About these data: all values are estimated by a machine-learned model of the named method and are neither calculated nor measured. Some random noise has been added.

Checked the surrogate r2SCAN+rVV10 relaxed adhesion energy (work per area to split the interface, minimized over which surface keeps the impurity) for the interface between Rh(111) and HfO₂(001) (tetragonal zirconia type) containing 10.5 atoms/nm² of H (remark: this method failed a lab check: a work of adhesion's change between two substrates) and got 0.40 J/m^2.
The surrogate DFT-r2SCAN value of the relaxed interfacial work of separation for an interface holding B impurities at 1.4e15 cm⁻² between Pb(111) and Si-terminated caesium chloride-type RuSi(111) (remark: not checked against measurements) is about 0.5 J/m^2.
When a film of Cr(110) on Zr-terminated 211 MAX-type Zr₂SnC(0001) with O at 13.3 atoms per nm² at the interface (remark: not checked against measurements) is treated with surrogate DFT-r2SCAN, the interfacial work of separation (both surfaces relaxed, impurity retained by the one that binds it more strongly) is about 2.29 J/m^2.
Using surrogate r2SCAN+rVV10, we find that the interfacial work of separation (both surfaces relaxed, impurity retained by the one that binds it more strongly) for Pd(001) bonded to Sr-terminated orthorhombic perovskite-type SrSnO₃(010) with 0.78 ML of N in between (remark: this method failed a lab check: a work of adhesion's change between two substrates) is 0.5 J/m^2.
If you need the work of separation (relaxed, with the impurity staying on whichever surface gives the lower energy) for an overlayer of Al₃Sc(111) on B-terminated aluminium diboride-type HfB₂(0001) with a sheet density of 1.3e15 H atoms per cm² at the buried interface (remark: this method has passed no lab check, and failed one on pairs that react), surrogate r2SCAN+rVV10 gives 1.24 J/m^2.
The table lists the surrogate DFT-r2SCAN relaxed interfacial work of separation for Ru(0001) deposited over 10.0 N atoms per square nanometre on C-terminated ζ-Fe2N-type W₂C(110) (remark: not checked against measurements) as 2.27 J/m^2.
Entry for an interface holding 3.4e14 atoms/cm² of N between Nb(110) and anti-CdI2-type Ta₂C(011̄1) (remark: this method has passed no lab check, and failed one on pairs that react): surrogate r2SCAN+rVV10 work of separation (relaxed separated slabs minus the joined interface, per unit area, with the impurity on its preferred side) = 3.7 J/m^2.
The surrogate DFT-r2SCAN result for the relaxed interfacial work of separation of RuAl(110) deposited over 1.3e15 H atoms per square centimetre on α-MoB-type WB(112) (remark: not checked against measurements) is about 1.87 J/m^2.
The surrogate DFT-r2SCAN data give the relaxed work of separation (cost per unit area of detaching the film, with the impurity on the more favourable face) for Au(111) deposited over 4.5e14 atoms/cm² of F on BaO-terminated cubic perovskite-type BaZrO₃(001) (remark: not checked against measurements) as 0.2 J/m^2.
For the work of separation after relaxation of an interface holding B at a coverage of 2.29 ML between Bi(0001) and ruthenium diboride-type OsB₂(110) (remark: not checked against measurements), surrogate DFT-r2SCAN yields 0.5 J/m^2.
